Neural-network predictions for known or invented materials

ML-r2SCAN+rVV10 with HSE06 band edges run on BaNiO₃(101̄0)/RbTmO₂(0001) junction (remark: 4f levels left out) finished: valence band discontinuity ΔEv (positive if higher in BaNiO₃) = -1.63 eV
ML-r2SCAN+rVV10 with HSE06 band edges run on I-42d MgGeAs2(001) on P3121 BeF2(01-11), fit 2 finished: valence band discontinuity ΔEv (positive if higher in MgGeAs₂) = 6.60 eV
ML-r2SCAN+rVV10 with HSE06 band edges run on Ba₄As₂O(001)/SrTiO₃(100) junction, lattice match 2 finished: valence band discontinuity ΔEv (positive if higher in Ba₄As₂O) = 3.02 eV
ML-r2SCAN+rVV10 with HSE06 band edges run on YScO₃(001)/FeSe₂(101) junction finished: valence band discontinuity ΔEv (positive if higher in YScO₃) = -2.16 eV
ML-r2SCAN+rVV10 with HSE06 band edges run on P-3m1 MgCl2(0001) on P-3m1 Ge2As2Te5(0001) finished: valence band discontinuity ΔEv (positive if higher in MgCl₂) = -4.32 eV
ML-r2SCAN+rVV10 with HSE06 band edges run on Ac₂O₃(011̄1)/BaSnO₃(100) junction finished: valence band discontinuity ΔEv (positive if higher in Ac₂O₃) = 0.82 eV
ML-r2SCAN+rVV10 with HSE06 band edges run on AlGaN₂(010) [wurtzite (10-10)]/MgF₂(110) junction, lattice match 4 finished: valence band discontinuity ΔEv (positive if higher in AlGaN₂) = 4.26 eV
ML-r2SCAN+rVV10 with HSE06 band edges run on Pa-3 PtAs2(100) on Fd-3m Ge(111) finished: valence band discontinuity ΔEv (positive if higher in PtAs₂) = -0.48 eV